The room-temperature ML-estimated thermal conductivity in Dy3 Ga14 Rb3 S6 Se21 is 0.0056 W/(cm K).

The room-temperature ML-estimated linear thermal expansion coefficient in Ba2 Mo1 O5 is 14.2 ×10⁻⁶ K⁻¹.